These notes report only estimates from a machine-learned model of what the named methods would give, not calculations or measurements. Some random noise has been added.

Estimated pair binding energy for a defect pair in ZnTe (F-43m) with an interstitial Hf atom next to the Nb_Zn substitutional defect (remark: all defects neutral) (ML-estimated HSE06): about 1.72 eV.
Applied to the 1NN complex of a single C interstitial with the Ni_Ce substitutional defect in fluorite CeO2 (remark: all defects neutral), ML-estimated HSE06 gives the pair binding energy as about 3.41 eV.
In the case of N on the O sublattice adjacent to P substituting for Zr in monoclinic ZrO2 (remark: all defects neutral), the defect-pair binding energy from ML-estimated HSE06 is about 3.6 eV.
Property: defect-pair binding energy (all species neutral, positive for attraction); system: an extra Na atom between lattice sites and In on the Ga sublattice side by side in GaAs (F-43m); ML-estimated HSE06 value: about 0.6 eV.
For the binding energy (drop in energy from two distant neutral defects to one neutral pair) of the nearest-neighbour pair of Hf at a site normally held by In and substitutional Sb on the In site in InGaAs2, ML-estimated HSE06 yields 0.3 eV.
Checked the ML-estimated HSE06 complex binding energy (sum of the two neutral formation energies minus that of the neutral pair) for substitutional P on the As site paired with an empty In lattice site at nearest-neighbour distance in InGaAs2 (P-4m2) and got 0.0 eV.
In ML-estimated HSE06, the pairwise binding energy associated with θ-Al2O3 with a vacant O site sitting right next to Ru at an interstitial site (remark: all defects neutral) is 4.1 eV.
Estimated association energy (energy released on pairing, with all species neutral) for the defect formed when an empty O lattice site captures the O_i defect in Y2O3 (Ia-3) (ML-estimated HSE06): about 8.0 eV.
For an interstitial Zn atom with one Ag atom in an interstitial position as its nearest neighbour in SnO2 (P42/mnm), we find the ML-estimated HSE06 association energy (energy released on pairing, with all species neutral) to be 0.73 eV.
